ML-r2SCAN+U gives Cu2As2O7 in P63/mmc an electron effective mass of 3.7 m_e.
ML-r2SCAN+U predicts that Li₂VOF₄ in Cmcm, no. 63 has an electron effective mass of 12.2 m_e.
ML-r2SCAN with HSE06 band edges gives Hf₂Ga₃ on Ga₂AsSb(001) (remark: this method failed a lab check) an electron barrier of 0.10 eV.
ML-r2SCAN with HSE06's shift gives amorphous silicon yttrium aluminum boron oxide (Y/(Si+Y+Al+B) = 0.27, Al/(Si+Y+Al+B) = 0.18, B/(Si+Y+Al+B) = 0.13) (remark: a learned potential made the glass; this method failed a lab check) a predicted Tauc gap of 6.50 eV.
ML-r2SCAN+U predicts that Sr₃La₅Mg₂Al₅O₂₀ in I4mm, no. 107 has a bulk modulus of 166 GPa.
ML-r2SCAN+rVV10 with HSE06 band edges predicts that a phosphorus antisite on the thulium site (PTm) in LiTm₂PS₂ in P-3m1, no. 164 (remark: further charges may be stable; 4f levels left out) has a transition level above valence band (0/-1) of 1.21 eV.
ML-r2SCAN predicts that MnNbV₂In₄Ni₉ in P-1, no. 2 has a predicted band gap of 0.00 eV.
ML-r2SCAN predicts that ordered Sr₀.₅Ca₀.₅In₃Ag in P2/c, no. 13 has a predicted band gap of 0.00 eV.